Values estimated by a neural network (not simulated directly)

We ran ML-DFT (r2SCAN) on lanthanum arsenate (space group Pnc2, No. 30) and found that its bulk modulus is 106 GPa. When GeBi5Te6Se3 (space group I-42m) is calculated with ML-DFT (r2SCAN), the bulk modulus is 26.3 GPa. When Al₄Cu₈In₂₈Ir₇Ni (space group I422, No. 97) is calculated with ML-DFT (r2SCAN), the bulk modulus is 102 GPa. When CdV2O6 (space group P312) is calculated with ML-DFT (r2SCAN), the bulk modulus is 127 GPa. When As₂P₃Si₃Ti₄V₂ (space group C2, No. 5) is calculated with ML-DFT (r2SCAN), the bulk modulus is 149 GPa. We ran ML-DFT (r2SCAN) on Ba₂Ga₂MnO₉Ti (space group R3̄m, No. 166) and found that its bulk modulus is 161 GPa. When B₆CoLaLu (space group Pbam, No. 55) is calculated with ML-DFT (r2SCAN), the bulk modulus is 182 GPa. We ran ML-r2SCAN+D3 on Ti5MnSe3 (space group Cm) and found that its bulk modulus is 92 GPa. We ran ML-DFT (r2SCAN) on CoLa₂Ni₃Si₄ (space group P4̄m2, No. 115) and found that its bulk modulus is 125 GPa. We ran ML-DFT (r2SCAN) on CoLa₃S₇Si (space group P6₃, No. 173) and found that its bulk modulus is 65 GPa. When ScRh3Si2 (space group Imma) is calculated with ML-DFT (r2SCAN), the bulk modulus is 196 GPa. When Ge₆HfV₆ (space group P6/mmm, No. 191) is calculated with ML-DFT (r2SCAN), the bulk modulus is 170 GPa. We ran ML-r2SCAN+rVV10 on Ba₂Mg₃P₃SrZn₃ (space group P4/nbm, No. 125) and found that its bulk modulus is 44.4 GPa. We ran ML-DFT (r2SCAN) on GeNiU (space group Pnma, No. 62) and found that its bulk modulus is 111 GPa. We ran ML-DFT (r2SCAN) on B₅CrLi₆O₁₅Sr₂ (space group P312, No. 149) and found that its bulk modulus is 91 GPa. When Rb2Te2O7 (space group P21/c) is calculated with ML-r2SCAN+U+rVV10, the bulk modulus is 74 GPa.